Surrogate-model predictions

HfZrO4 (space group Pc), Cu_Zr-H_i pair, an ordered alloy | ML-estimated HSE06 | binding energy of the pair in charge state -2: 1.36 eV
silicon, one C atom in an interstitial position directly beside the Cl_i defect | ML-predicted HSE06 | binding energy (positive if they attract) (C_i(0) + Cl_i(+1) → C_i–Cl_i(+1)): 1.6 eV
rhombohedral LaAlO3 (space group R-3c), substitutional Zn on the Al sublattice paired with a K interstitial | ML-HSE06 | defect-pair binding energy for Zn_Al(-1) + K_i(+1) → Zn_Al–K_i(0): 0.38 eV
rutile SnO2 (space group P42/mnm), Cl occupying one O site directly beside the Ti_Sn substitutional defect | ML-HSE06 | pair binding energy (Cl_O(+1) + Ti_Sn(+1) → Cl_O–Ti_Sn(+2)): 0.24 eV
m-ZrO2, La on Zr's site next to interstitial C | ML-estimated HSE06 | binding energy (positive if they attract) (La_Zr(-1) + C_i(+1) → La_Zr–C_i(0)): 0.59 eV
wurtzite GaN (space group P63mc), vacancy on the N sublattice adjacent to the Te-on-N substitution | ML-estimated HSE06 | pair binding energy for a Fermi level at the conduction band's bottom: 1.75 eV
bulk hexagonal BN, Cd on B's site next to F on N's site | ML-estimated HSE06 | energy gain upon Cd_B(-1) + F_N(0) → Cd_B–F_N(-1): 2.67 eV
sphalerite-type CdTe, nearest-neighbor pair of Mo substituting for Cd and Ag at a Cd site | estimated HSE06 | binding energy with the Fermi level at mid-gap: 0.3 eV
β-Si3N4 (space group P63/m), complex of substitutional Hf on the Si sublattice and a V_Si vacancy | estimated HSE06 | defect-pair binding energy for Hf_Si(0) + v_Si(-4) → Hf_Si–v_Si(-4): 1.41 eV
zinc-blende GaAs (space group F-43m), interstitial Cu atom as a nearest neighbour of one Si atom in place of a host As atom | surrogate HSE06 | Fermi-level-dependent binding energy at the conduction band's bottom: 0.55 eV
zinc-blende SiGe (space group F-43m), C-on-Si substitution with one K atom in an interstitial position as its nearest neighbour, an ordered alloy | estimated HSE06 | binding energy (positive if they attract) (C_Si(0) + K_i(+1) → C_Si–K_i(+1)): 0.03 eV
c-In2O3, nearest-neighbour pair of substitutional I on the O site and Mo on the In sublattice | ML-predicted HSE06 | fixed-charge binding energy for I_O(+1) + Mo_In(+1) + e⁻ → I_O–Mo_In(+1): -0.2 eV